Estimated by a model fitted to DFT

{"compound": "KLaS2(10-14) [R-3m] covered by Zr5Te4(110) [I4/m]", "method": "surrogate r2SCAN+rVV10", "remark": "this method failed a lab check: work of separation", "ideal work of separation [J/m²]": 0.53}
{"compound": "interface between Au(001) and B-terminated Mo2B(001) (CuAl2 structure)", "method": "surrogate r2SCAN+rVV10", "remark": "this method has passed no lab check, and failed one on pairs that react", "ideal work of separation [J/m²]": 2.94}
{"compound": "NbRuSb(100) [F-43m] covered by Co(100) [Fm-3m]", "method": "surrogate r2SCAN+rVV10", "remark": "this method failed a lab check: work of separation", "ideal work of separation [J/m²]": 2.86}
{"compound": "CdP2(010) [Pna21] covered by Ta(100) [Im-3m]", "method": "surrogate r2SCAN+rVV10", "remark": "this method failed a lab check: work of separation", "ideal work of separation [J/m²]": 3.41}